Estimated by a model fitted to DFT

Q: What does ML-hybrid DFT (HSE06) give for the molybdenum-yttrium pair (MoHf–YHf) in ferroelectric orthorhombic HfO<sub>2</sub>?
A: The pair binding energy (energy cost of separating the pair) for Fermi energy at mid-gap is 0.28 eV.